Formula  Symmetry  System  Functional  Remark  Result
single-layer phosphorene contacted by Al (110)  -  -  ML-r2SCAN+rVV10 with HSE06 band edges  this method failed a lab check  n-type SBH 0.4 eV
amorphous Ga14Ge25Te17Se44 (at.%)  -  -  an ML model of a learned potential  -  density 4.7 g/cm³
SrSnSeO  Pmm2  -  ML-r2SCAN+rVV10  -  hole eff. mass 0.3 m_0
W (111) (Pm-3n)/orthorhombic GeSe (100) interface  -  -  ML-r2SCAN+rVV10 with HSE06 band edges  this method failed a lab check  n-type SBH 0.4 eV
monoclinic ZnWO4 (010)/rhombohedral GaGeTe (0001) heterojunction  -  -  ML-r2SCAN+rVV10 with HSE06 band edges  -  band offset VBM(ZnWO4) − VBM(GaGeTe) -3.2 eV
Ca3Fe2Ge3O12 garnet  -  temp. 300 K  ML-r2SCAN+U  -  isotopically pure κ_ph 6 W/m-K
As4 Cu1 Rb3 Ti1  No. 20  -  ML-hybrid DFT (HSE06)  -  predicted band-gap energy 1.4 eV
Co9 Er3 Ni3 P8 Zr1  No. 59  -  ML-DFT (r2SCAN)  -  shear modulus μ 108 GPa
amorphous Se84Al16 oxide  -  -  ML-r2SCAN+rVV10  a learned potential made the glass  density 4.0 g/cm³
B1 Pd1 Rh1(001) surface  No. 59  -  ML-DFT (r2SCAN)  -  E_surf 1.7 J m-2
In0.3125Al0.6875N/Al0.3125Ga0.6875N on GaN(10−10)  -  -  ML-HSE06+SOC  this method failed a lab check  band offset VBM(In0.3125Al0.6875N) − VBM(Al0.3125Ga0.6875N) 0.1 eV
Ba7LiSn7BTe7Se9  P-3  -  ML-DFT (r2SCAN)  -  CBM effective mass 0.6 m_0
ZrRu contact to ZnO (000-1)  -  -  ML-r2SCAN with HSE06 band edges  this method failed a lab check  n-type SBH 0.2 eV
amorphous Al2O3–Ga2O3–ZnO–MgO (42.5 mol% Al2O3, 24.2 mol% Ga2O3, 20 mol% ZnO, 13.3 mol% MgO)  -  -  ML-r2SCAN+rVV10  a learned potential made the glass  elastic modulus 128 GPa
thallium(III) oxide(010) surface  No. 36  -  ML-DFT (r2SCAN)  -  VBM depth below vacuum 6.7 eV
C10F10Br2N6O2Zn  P21/m  -  ML-r2SCAN+rVV10  -  CBM effective mass 6 m_0